Machine-learning estimates for materials that may not exist (not first-principles results)

Q: What does ML-r²SCAN give for MoO6Sc2 in P4_2/mnm?
A: The hole–LO-phonon Fröhlich coupling αh is 3.1.

Q: What does ML-r2SCAN+rVV10 and r2SCAN give for Na2AlInTe2O2 in I212121?
A: The hole–LO-phonon Fröhlich coupling αh is 2.1.

Q: What does ML-r²SCAN give for B2BaGe2O6 in C2?
A: The hole–LO-phonon Fröhlich coupling αh is 6.

Q: What does ML-r²SCAN give for BCs3I6 in P3?
A: The hole–LO-phonon Fröhlich coupling αh is 9.

Task: estimate the ML-r2SCAN+rVV10 and r2SCAN result for CaF8O2V2 in P-1.
Answer: hole–LO-phonon Fröhlich coupling αh 13

Task: estimate the ML-r2SCAN+rVV10 and r2SCAN result for CdAl4Sb4O in R3m.
Answer: hole–LO-phonon Fröhlich coupling αh 0.3

Task: estimate the ML-r²SCAN result for ZnBeSe2 in I-42d.
Answer: hole–LO-phonon Fröhlich coupling αh 0.7

Q: What does ML-r²SCAN give for NaNbSe2 in P6_3/mmc?
A: The hole–LO-phonon Fröhlich coupling αh is 0.25.

Q: What does ML-r²SCAN give for Bi4HfNi4Th2 in I-42m?
A: The hole–LO-phonon Fröhlich coupling αh is 0.14.

Q: What does ML-r²SCAN give for CaGaO5Sb in C2/c?
A: The hole–LO-phonon Fröhlich coupling αh is 6.

Q: What does ML-r²SCAN give for O3ScSi in C2/m?
A: The hole–LO-phonon Fröhlich coupling αh is 4.

Q: What does ML-r²SCAN give for BeHgSe2 in Pna2_1?
A: The hole–LO-phonon Fröhlich coupling αh is 1.2.

Task: estimate the ML-r²SCAN result for K2S2O3 in P21/c.
Answer: hole–LO-phonon Fröhlich coupling αh 15

Q: What does ML-r2SCAN+rVV10 and r2SCAN give for Cd2Ga6Po2Se9TeZn in P-1?
A: The hole–LO-phonon Fröhlich coupling αh is 0.8.

Task: estimate the ML-r²SCAN result for Sr4Li15Si4Ir8O34 in P1.
Answer: hole–LO-phonon Fröhlich coupling αh 5

Task: estimate the ML-r²SCAN result for H6K2LiN3 in P4_2/m.
Answer: hole–LO-phonon Fröhlich coupling αh 15

Task: estimate the ML-r2SCAN+rVV10 and r2SCAN result for Cu3KS2 in C2/m.
Answer: hole–LO-phonon Fröhlich coupling αh 1.8

Task: estimate the ML-r²SCAN result for Ni2O8Pt3 in P4_122.
Answer: hole–LO-phonon Fröhlich coupling αh 1.4

Task: estimate the ML-r2SCAN+rVV10 and r2SCAN result for CuInSe4Si in I-4.
Answer: hole–LO-phonon Fröhlich coupling αh 0.8

Task: estimate the ML-r²SCAN result for RaSrPtO3 in C2/m.
Answer: hole–LO-phonon Fröhlich coupling αh 4

Task: estimate the ML-r²SCAN result for GeO5Sm2 in C2/m.
Answer: hole–LO-phonon Fröhlich coupling αh 6

Task: estimate the ML-r²SCAN result for SnHf2O5 in P42/m.
Answer: hole–LO-phonon Fröhlich coupling αh 3

Q: What does ML-r²SCAN give for CaZr3O4F6 in Fm-3m?
A: The hole–LO-phonon Fröhlich coupling αh is 6.

Task: estimate the ML-r2SCAN+rVV10 and r2SCAN result for RbSe2Tl in I4/mcm.
Answer: hole–LO-phonon Fröhlich coupling αh 2.2